Estimates, from a fitted model

# ML-estimated ionisation energy [eV]; ML-estimated bulk modulus K [GPa]; ML-estimated θ_D [K]
In5P3Ga6Sb8: 5.05, 60, 255
orthorhombic Hg2H9B6N12Br (No. 62): 6.73, 32, 286
GeAs2H16K6I2: 5.13, 14, 211
C0.8B0.2: 5.13, 300, 1422
K6LaAg3N4: 2.47, 33, 218
cubic SH5Mn2SnCl3 (No. 221): 6.29, 24, 242
GeO: 5.73, 40, 380
Zr0.12Ti0.88S3 (P21/m): 5.91, 47, 329
SrCrSeF: 4.42, 60, 288
Tm2Ni3Se3S12: 5.85, 42, 267
Rb3Sb2Br3Cl10: 7.54, 10, 130
WI6: 5.97, 12, 104
CsNa2Te3As3: 4.20, 17, 151
TaAg3Se4 (P-43m): 6.20, 22, 141
CaEu2SH5O6Cl: 5.89, 64, 359
NaHf2TiF11: 6.08, 52, 310